- CuTa2F12 in P-1: ML-r2SCAN+U+rVV10 predicted VBM–CBM gap 2.85 eV
- Sr2Si2Ge in Cmmm: ML-DFT (r2SCAN) predicted VBM–CBM gap 0.00 eV
- KTaS4 in C2/c: ML-DFT (r2SCAN) predicted VBM–CBM gap 1.27 eV
- Ti2Nb6V3Cr4 in Cc: ML-DFT (r2SCAN) predicted VBM–CBM gap 0.00 eV
- Mg4SnMo2 in P-3m1: ML-DFT (r2SCAN) predicted VBM–CBM gap 0.00 eV
- La12Ni3HgSe9S7 in P-1: ML-r2SCAN+rVV10 predicted VBM–CBM gap 0.41 eV
- Rb3Li2IO6 in C2/m: ML-DFT (r2SCAN) predicted VBM–CBM gap 2.80 eV
- Ag4FeSb3Te8 in R-3m: ML-DFT (r2SCAN) predicted VBM–CBM gap 0.00 eV
- La3Ni2Ge3 in Cmcm: ML-DFT (r2SCAN) predicted VBM–CBM gap 0.00 eV
- La2Si in P-421c: ML-DFT (r2SCAN) predicted VBM–CBM gap 0.00 eV
- BiCo2ScO6 in R3: ML-r2SCAN+U predicted VBM–CBM gap 1.79 eV
- PtCa5 in Cm: ML-DFT (r2SCAN) predicted VBM–CBM gap 0.00 eV
- CaLaRhPt in Amm2: ML-DFT (PBEsol) predicted VBM–CBM gap 0.00 eV
- K3LiGe4Sb4O20 in P21/c: ML-r2SCAN+rVV10 predicted VBM–CBM gap 2.88 eV
- Y2AgZn7 in P-4m2: ML-DFT (r2SCAN) predicted VBM–CBM gap 0.00 eV
- V3Ni2BiSbSe8 in P4/mmm: ML-r2SCAN+rVV10 predicted VBM–CBM gap 0.00 eV